Formula, Space group, Theory, Remark, Result
amorphous Sb27S73, -, ML-r²SCAN+rVV10, a learned potential made the glass, Young's modulus 17.4 GPa
"a-Fe-Cu-B-Si (35 at.% Cu, 12 at.% B and 9 at.% Si, balance Fe)", -, ML-r²SCAN, a learned potential made the glass, density 7.55 g/cm³
C20H17NO2, Pc, ML-HSE06, -, estimated band gap 3.42 eV
amorphous Ge39As19Sb10Se32, -, ML-r²SCAN+D3, a learned potential made the glass, estimated gap without tail states 1.23 eV